Estimated by a model fitted to DFT

{"compound": "P63/mmc Lu(0001) on Fm-3m Li3Sb(111)", "method": "ML-estimated r2SCAN+rVV10", "remark": "this method failed a lab check: work of separation", "work of separation [J m⁻²]": 1.22}
{"compound": "Ga(111) (Cmce) on top of K2SnCl6(111) (Fm-3m)", "method": "ML-estimated r2SCAN+rVV10", "remark": "this method failed a lab check: work of separation", "work of separation [J m⁻²]": 0.45}
{"compound": "P63/mmc Lu(0001) on P-3m1 BaMg2Sb2(0001)", "method": "ML-estimated r2SCAN+rVV10", "remark": "this method failed a lab check: work of separation", "work of separation [J m⁻²]": 1.56}
{"compound": "Cu(110) (Fm-3m) on top of CaTe(100) (Fm-3m)", "method": "ML-estimated r2SCAN+rVV10", "remark": "this method failed a lab check: work of separation", "work of separation [J m⁻²]": 1.11}
{"compound": "CuAu(101) on In2O3(01−12) (corundum structure)", "method": "ML-estimated r2SCAN+rVV10", "remark": "this method failed a lab check: a work of adhesion's change between two substrates", "work of separation [J m⁻²]": 1.51}
{"compound": "P21 HfZrO4(001) [ferroelectric hafnia (100)] on Pnma Ca2Si(001)", "method": "ML-estimated r2SCAN+rVV10", "work of separation [J m⁻²]": 1.31}
{"compound": "Fm-3m HfN(100) on Imma BaAg2(011)", "method": "ML-estimated r2SCAN+rVV10", "work of separation [J m⁻²]": 1.23}
{"compound": "ZrRu(110) (Pm-3m) on top of TmTl(111) (Pm-3m)", "method": "ML-estimated r2SCAN+rVV10", "work of separation [J m⁻²]": 2.78}
{"compound": "NiAs(10-10) (P63/mmc) on top of Mg4Nb2O9(0001) (P-3c1)", "method": "ML-estimated r2SCAN+rVV10", "remark": "this method failed a lab check: work of separation", "work of separation [J m⁻²]": 0.48}
{"compound": "ScNi2(111) (Fd-3m) on top of MoO2(100) (P21/c)", "method": "ML-estimated r2SCAN+rVV10", "work of separation [J m⁻²]": 3.02}
{"compound": "Bi2TeO6(110) (Cmce) on top of LaAsTe(100) (Pnma)", "method": "ML-estimated r2SCAN+rVV10", "work of separation [J m⁻²]": 1.81}
{"compound": "LaH2(111) (Fm-3m) on top of HfTe2(0001) (P-3m1)", "method": "ML-estimated r2SCAN+rVV10", "work of separation [J m⁻²]": 1.53}
{"compound": "Pm-3m Sc3InN(100) on Pm-3n Mo3Ga(100)", "method": "ML-estimated r2SCAN+rVV10", "work of separation [J m⁻²]": 3.07}
{"compound": "YIr2(110) (Fd-3m) on top of MgSc2S4(110) (Fd-3m)", "method": "ML-estimated r2SCAN+rVV10", "remark": "this method failed a lab check: work of separation", "work of separation [J m⁻²]": 2.18}
{"compound": "Mg(0001) (P63/mmc) on top of SrHg(110) (Pm-3m)", "method": "ML-estimated r2SCAN+rVV10", "work of separation [J m⁻²]": 1.25}
{"compound": "Y6WO12(10-11) (R-3) on top of CuCl(110) (F-43m)", "method": "ML-estimated r2SCAN+rVV10", "work of separation [J m⁻²]": 0.76}
{"compound": "Co2FeAl(110) (Fm-3m) on top of Pb2ZrTiO6(110) (I4mm) [perovskite (100)]", "method": "ML-estimated r2SCAN+rVV10", "remark": "this method failed a lab check: work of separation", "work of separation [J m⁻²]": 1.31}
{"compound": "IrO2(110) (P42/mnm) on top of WP2(021) (Cmc21)", "method": "ML-estimated r2SCAN+rVV10", "work of separation [J m⁻²]": 2.21}
{"compound": "Sr(001)/Ti-terminated Ti2SnC(0001) (211 MAX structure)", "method": "ML-estimated r2SCAN+rVV10", "remark": "this method has passed no lab check, and failed one on pairs that react", "work of separation [J m⁻²]": 1.61}
{"compound": "W2B(211) (I4/mcm) on top of NiB(010) (Cmcm)", "method": "ML-estimated r2SCAN+rVV10", "work of separation [J m⁻²]": 4.31}
{"compound": "W(110) (Pm-3n) on top of Mo2N(001) (I41/amd)", "method": "ML-estimated r2SCAN+rVV10", "work of separation [J m⁻²]": 4.24}
{"compound": "P63/m Nb3Se4(10-10) on P63/mmc La(0001)", "method": "ML-estimated r2SCAN+rVV10", "work of separation [J m⁻²]": 1.76}
{"compound": "Ta5Si3(101) (I4/mcm) on top of YB6(111) (Pm-3m)", "method": "ML-estimated r2SCAN+rVV10", "work of separation [J m⁻²]": 3.35}
{"compound": "Fm-3m Pd(110) on Fm-3m ScSe(100)", "method": "ML-estimated r2SCAN+rVV10", "work of separation [J m⁻²]": 3.29}